Estimates, from a fitted model

For each compound: ML-estimated forbidden gap [eV]; ML-estimated atomic volume [Å³]; ML-estimated enthalpy of formation [eV/atom]; ML-estimated Debye temperature [kelvin]
V2CoS5 is 0.42, 16.4, -0.89, 356
SnAlNaS4 is 2.9, 25, -1.03, 224
Al0.08B0.92P is 2.1, 12.5, -0.53, 893
BiIn4BaRbSe9 is 1.7, 30, -0.91, 170
Cu2.07Zn1.06Ge0.86Si0.02Sn0.08Se4 is 1.4, 22, -0.45, 265
K0.06Rb1.94Si3SnO9 is 6.0, 14.1, -2.79, 485
N0.2Li1.8TeS3 is 2.0, 21, -0.64, 247
CuSnS0.2O5.8H6 is 3.0, 8.9, -1.17, 392